Estimated by a model fitted to DFT

crystal, symmetry, system, method, result
germanium, -, complex of antimony substituting for germanium and a lithium atom at an interstitial site, estimated HSE06, binding energy evaluated at mid-gap -0.3 eV
monoclinic ZrO2, P21/c, substitutional Ga on the O sublattice next to a Ti_Zr substitution, surrogate HSE06, defect-pair binding energy for Ga_O(+3) + Ti_Zr(0) → Ga_O–Ti_Zr(+3) 1.2 eV
InGaZnO4, P2/m, "Al_Zn-La_Zn pair, an ordered alloy", ML-predicted HSE06, defect-pair binding energy for Al_Zn(+1) + La_Zn(+1) → Al_Zn–La_Zn(+2) -0.22 eV
β-Si3N4, -, complex of one Al atom in place of a host Si atom and substitutional Be on the Si site at nearest-neighbour separation, ML-predicted HSE06, energy gain upon Al_Si(-1) + Be_Si(-1) → Al_Si–Be_Si(-2) -0.28 eV
4H-SiC, -, 1NN complex of Sc at a site normally held by Si with an extra Li atom between lattice sites, ML-estimated HSE06, pair binding energy at total charge 0 0.99 eV
o-HfO2, Pca21, single Mg atom replacing Hf and one I atom in place of a host O atom on neighbouring sites, ML-estimated HSE06, stabilization energy of the pair in I_O(-1) + Mg_Hf(-2) → I_O–Mg_Hf(-3) 0.62 eV
diamond, -, Si on C's site next to Y on C's site, ML-HSE06, energy gain upon Si_C(0) + Y_C(-1) → Si_C–Y_C(-1) -1.75 eV
cubic GaAs, -, "F at an As site paired with an extra, interstitial Ni atom", ML-HSE06, pair binding energy at total charge -2 0.92 eV